# Predictions of a model fitted to DFT for real and hypothetical materials (not simulated directly)

Si4Ge2Se9S3 (space group C2), (20-1) surface by ML-DFT (r2SCAN) -> estimated Eg,surf 1.6 eV
Al2BaS4 (space group Fddd) by ML-r2SCAN with spin–orbit coupling -> valence-band linear Rashba/Dresselhaus spin-splitting coefficient 0.000 eV Å
In2Pd8Nb (space group C2/m) by ML-DFT (r2SCAN) -> ε″ (interband, 1.5 eV) 36
Na6GeO8Se (space group I4_1/amd) by ML-DFT (r2SCAN) -> elastic stiffness C33 104 GPa